Crystal & Functional & Remark & Estimated Tauc gap [eV] \\
\hline
a-Si35.9Ba4O28.9N31.3 & ML-r2SCAN with HSE06's shift & a learned potential made the glass; this method failed a lab check & 4.9 \\
a-Bi12.8Te12.1Ti10.6O64.5 & ML-r2SCAN with HSE06's shift & a learned potential made the glass; this method failed a lab check & 3.6 \\
silver-zinc-arsenic amorphous alloy (42 at.% Ag, 26 at.% Zn and 32 at.% As) & ML-r2SCAN with HSE06's shift & a learned potential made the glass; this method failed a lab check & 1.1 \\
a-Y28.7Nb8.1O63.2 & ML-r2SCAN with HSE06's shift & a learned potential made the glass; this method failed a lab check & 4.6 \\
a-Hf20.3Si11Ti2O66.7 & ML-r2SCAN with HSE06's shift & a learned potential made the glass; this method failed a lab check & 4.6 \\
a-Al31.2Hf7.8O57.9N3 & ML-r2SCAN with HSE06's shift & a learned potential made the glass; this method failed a lab check & 5.4 \\
a-Ti25.6Hf5.7Sc2.4O66.3 & ML-r2SCAN with HSE06's shift & a learned potential made the glass; this method failed a lab check & 4.1 \\
amorphous Si71In29 oxide & ML-r2SCAN with HSE06's shift & a learned potential made the glass; this method failed a lab check & 4.3 \\